Approximate values from a learned model

Sc2GeO4 (No. 12), Na at the Sc position by an ML model of the study of a defect (r²SCAN+rVV10, against HSE06's band edges) (remark: further charges may be stable) => defect formation energy for a midgap Fermi level, minimized over the allowed atomic chemical potentials 0.01 eV
nickel pyrovanadate (No. 15), O interstitial, Δμ at the growth limit of lowest defect ΔH_f by ML-r²SCAN with HSE06 band edges (remark: further charges may be stable) => defect formation energy E^f for a mid-gap Fermi level 2.29 eV
NaZnTaO4 (No. 14), Pm at the Na position, Δμ at the growth limit of lowest defect ΔH_f by ML-r²SCAN with HSE06 band edges (remark: further charges may be stable) => defect formation energy E^f for a mid-gap Fermi level -1.07 eV
PtS2 (P-3m1), N on S's site, in the growth that favours it most by ML-r²SCAN+rVV10 with HSE06 band edges (remark: further charges may be stable) => defect formation energy E^f for a mid-gap Fermi level 3.81 eV
InGa3P4 (No. 215), Ca at the In position, Δμ at the growth limit of lowest defect ΔH_f by ML-r²SCAN with HSE06 band edges (remark: further charges may be stable) => defect formation energy E^f for a mid-gap Fermi level 2.00 eV
Ca6TiO8 (No. 225), Ti interstitial, Δμ at the growth limit of lowest defect ΔH_f by ML-r²SCAN with HSE06 band edges (remark: further charges may be stable) => defect formation energy E^f for a mid-gap Fermi level -2.72 eV
HgBeSe2 (Pna21), Be vacancy, in the growth that favours it most by ML-r²SCAN with HSE06 band edges (remark: further charges may be stable) => defect formation energy E^f for a mid-gap Fermi level 0.92 eV
Mg6NiO8 (Fm-3m), Al on Mg's site by an ML model of the study of a defect (r²SCAN, against HSE06's band edges, with one trapped carrier's self-interaction removed) (remark: further charges may be stable) => defect formation energy for a midgap Fermi level, minimized over the allowed atomic chemical potentials 0.07 eV
Mg2SiAg4GeS8 (No. 38), Mg vacancy, Δμ at the growth limit of lowest defect ΔH_f by ML-r²SCAN with HSE06 band edges (remark: further charges may be stable) => defect formation energy E^f for a mid-gap Fermi level 0.37 eV
TiSnO3 (No. 11), N at the O position, Δμ at the growth limit of lowest defect ΔH_f by ML-r²SCAN+rVV10 with HSE06 band edges (remark: further charges may be stable) => defect formation energy E^f for a mid-gap Fermi level 1.42 eV
SnGeSe4 (No. 5), Se vacancy, Δμ at the growth limit of lowest defect ΔH_f by ML-r²SCAN+rVV10 with HSE06 band edges (remark: further charges may be stable) => defect formation energy E^f for a mid-gap Fermi level 1.01 eV
Zn3Mo2O9 (No. 11), Ga at the Zn position, Δμ at the growth limit of lowest defect ΔH_f by ML-r²SCAN with HSE06 band edges (remark: further charges may be stable) => defect formation energy E^f for a mid-gap Fermi level 0.06 eV
Cu2SnSiTeSe3 (No. 41), In at the Sn position, Δμ at the growth limit of lowest defect ΔH_f by ML-r²SCAN with HSE06 band edges (remark: further charges may be stable) => defect formation energy E^f for a mid-gap Fermi level 0.58 eV
CdSiAsP (No. 9), Li at the Cd position, Δμ at the growth limit of lowest defect ΔH_f by ML-r²SCAN with HSE06 band edges (remark: further charges may be stable) => defect formation energy E^f for a mid-gap Fermi level 0.14 eV
Bi2WO6 (Aea2), Pd on Bi's site by an ML model of the study of a defect (r²SCAN, against HSE06's band edges) (remark: further charges may be stable) => defect formation energy for a midgap Fermi level, minimized over the allowed atomic chemical potentials 1.75 eV
Hf7SnO16 (No. 1), H interstitial by an ML model of the study of a defect (r²SCAN, against HSE06's band edges) (remark: further charges may be stable) => defect formation energy for a midgap Fermi level, minimized over the allowed atomic chemical potentials 0.65 eV
silicon dioxide (No. 15), H interstitial by an ML model of the study of a defect (r²SCAN, against HSE06's band edges) (remark: further charges may be stable) => defect formation energy for a midgap Fermi level, minimized over the allowed atomic chemical potentials 1.98 eV
Sn3TeSe2 (No. 156), As at the Sn position, Δμ at the growth limit of lowest defect ΔH_f by ML-r²SCAN+rVV10 with HSE06 band edges (remark: further charges may be stable) => defect formation energy E^f for a mid-gap Fermi level 0.61 eV
Ca4MgO5 (No. 166), Ru interstitial by an ML model of the study of a defect (r²SCAN, against HSE06's band edges) (remark: further charges may be stable) => defect formation energy for a midgap Fermi level, minimized over the allowed atomic chemical potentials 6.64 eV
RbCe3HgO7 (No. 12), Ce interstitial, Δμ at the growth limit of lowest defect ΔH_f by ML-r²SCAN with HSE06 band edges (remark: further charges may be stable) => defect formation energy E^f for a mid-gap Fermi level 3.54 eV
KBa2AcF8 (No. 119), Ba vacancy, Δμ at the growth limit of lowest defect ΔH_f by ML-r²SCAN with HSE06 band edges (remark: further charges may be stable) => defect formation energy E^f for a mid-gap Fermi level -1.08 eV
YSbO4 (No. 125), O vacancy, Δμ at the growth limit of lowest defect ΔH_f by ML-r²SCAN with HSE06 band edges (remark: further charges may be stable) => defect formation energy E^f for a mid-gap Fermi level 0.88 eV
Sr3NiAs2 (Pnma), interstitial Ca by an ML model of the study of a defect (r²SCAN+rVV10, against HSE06's band edges) (remark: further charges may be stable) => defect formation energy for a midgap Fermi level, minimized over the allowed atomic chemical potentials 3.13 eV
Cd2Si2AsP3 (C2), As on P's site, in the growth that favours it most by ML-r²SCAN with HSE06 band edges (remark: further charges may be stable) => defect formation energy E^f for a mid-gap Fermi level -0.01 eV
Sr2Sn (No. 62), Y at the Sr position, Δμ at the growth limit of lowest defect ΔH_f by ML-r²SCAN with HSE06 band edges (remark: further charges may be stable) => defect formation energy E^f for a mid-gap Fermi level -0.01 eV
ZnS (P63mc), Pt on S's site, in the growth that favours it most by ML-r²SCAN with HSE06 band edges (remark: further charges may be stable) => defect formation energy E^f for a mid-gap Fermi level 2.55 eV
Mg2In2SeS4 (No. 164), H interstitial by an ML model of the study of a defect (r²SCAN+rVV10, against HSE06's band edges) (remark: further charges may be stable) => defect formation energy for a midgap Fermi level, minimized over the allowed atomic chemical potentials 1.03 eV
BaGeO3 (P212121), Tm on Ba's site, in the growth that favours it most by ML-r²SCAN with HSE06 band edges (remark: further charges may be stable) => defect formation energy E^f for a mid-gap Fermi level 0.61 eV
Zn3BeSe4 (P-43m), Pd on Zn's site by an ML model of the study of a defect (r²SCAN, against HSE06's band edges) (remark: further charges may be stable) => defect formation energy for a midgap Fermi level, minimized over the allowed atomic chemical potentials 1.24 eV
indium antimonate (No. 14), F at the O position, Δμ at the growth limit of lowest defect ΔH_f by ML-r²SCAN with HSE06 band edges (remark: further charges may be stable) => defect formation energy E^f for a mid-gap Fermi level -0.96 eV
CdGeAsP (Cc), In on As's site, in the growth that favours it most by ML-r²SCAN with HSE06 band edges (remark: further charges may be stable) => defect formation energy E^f for a mid-gap Fermi level 1.75 eV
zircon-type hafnium orthosilicate, Ce at the Hf position, Δμ at the growth limit of lowest defect ΔH_f by ML-r²SCAN with HSE06 band edges (remark: further charges may be stable) => defect formation energy E^f for a mid-gap Fermi level 0.85 eV